Estimates for ideal, clean interfaces

* P-62m Pd2Si(10-10) on Pnma IrGe(001): surrogate r2SCAN+rVV10 work of separation 2.96 J/m^2
* cubic La (111) on an orthorhombic ScSi (001) substrate: surrogate r2SCAN+rVV10 work of separation 2.06 J/m^2
* cubic MgAl₂O₄ (110) on an orthorhombic CaZrO₃ (001) substrate: surrogate r2SCAN+rVV10 work of separation 2.51 J/m^2
* D8m W₅Si₃ (100) on an AlB2-type ThNi₂ (0001) substrate: surrogate r2SCAN+rVV10 work of separation 4.39 J/m^2
* 3C-Ag (111) on a trigonal MgBe₂N₂ (0001) substrate: surrogate r2SCAN+rVV10 (remark: this method failed a lab check: work of separation) work of separation 1.09 J/m^2
* Na (110)/ZrSiO₄ (101) (zircon structure) interface: surrogate r2SCAN+rVV10 (remark: this method failed a lab check: a work of adhesion's change between two substrates) work of separation 1.04 J/m^2
* Fm-3m NaBr(100) on Fm-3m SrO(100): surrogate r2SCAN+rVV10 work of separation 0.38 J/m^2
* B2 TbZn (110) on a FeB-type ZrGe (001) substrate: surrogate r2SCAN+rVV10 work of separation 2.32 J/m^2
* tetragonal Ta₂B (211) on a cubic ScAl₃ (110) substrate: surrogate r2SCAN+rVV10 work of separation 3.38 J/m^2
* Re (0001)/MgB-terminated MgB₂ (101̄4) (aluminium diboride structure) interface: surrogate r2SCAN+rVV10 (remark: this method has passed no lab check, and failed one on pairs that react) work of separation 3.34 J/m^2
* hexagonal NbB₂ (0001) on a cubic AuZn (110) substrate: surrogate r2SCAN+rVV10 work of separation 3.86 J/m^2
* body-centered cubic Na (110) on a rhombohedral Ti₈C₅ (011̄5) substrate: surrogate r2SCAN+rVV10 work of separation 1.13 J/m^2
* Pm-3m ScPd3(100) on Fd-3m MgAl2O4(110): surrogate r2SCAN+rVV10 (remark: this method failed a lab check: work of separation) work of separation 1.74 J/m^2
* I4/mmm Y2BiO2(001) on Immm V3B4(001): surrogate r2SCAN+rVV10 work of separation 2.55 J/m^2
* TiSi₂ (001) (Fddd) on an orthorhombic RbO (001) substrate: surrogate r2SCAN+rVV10 (remark: this method failed a lab check: work of separation) work of separation 0.36 J/m^2
* cubic SrHg (111) on a hexagonal C (0001) substrate: surrogate r2SCAN+rVV10 work of separation 0.63 J/m^2
* tetragonal WSi₂ (110) on a cubic PbSe (111) substrate: surrogate r2SCAN+rVV10 (remark: this method failed a lab check: work of separation) work of separation 1.02 J/m^2
* Cmcm TiSi2(021) on Fm-3m RbI(110): surrogate r2SCAN+rVV10 (remark: this method failed a lab check: work of separation) work of separation 0.37 J/m^2
* Fm-3m SrF2(110) on Pnma LaLuO3(100): surrogate r2SCAN+rVV10 work of separation 0.96 J/m^2
* orthorhombic ZrSi (001) on a monoclinic In₂Ge₂O₇ (110) substrate: surrogate r2SCAN+rVV10 (remark: this method failed a lab check: work of separation) work of separation 2.26 J/m^2
* P63/mmc Pt2B(0001) on Immm Li2PdO2(001): surrogate r2SCAN+rVV10 (remark: this method failed a lab check: work of separation) work of separation 0.97 J/m^2
* I4/mmm TiH2(101) on R-3m Sr2NI(11-20): surrogate r2SCAN+rVV10 (remark: this method failed a lab check: work of separation) work of separation 0.84 J/m^2
* cubic SrMg (110) on a tetragonal NaMgAs (101) substrate: surrogate r2SCAN+rVV10 (remark: this method failed a lab check: work of separation) work of separation 0.79 J/m^2
* face-centered cubic Pb (111) on a cubic Sc₃InN (111) substrate: surrogate r2SCAN+rVV10 work of separation 1.88 J/m^2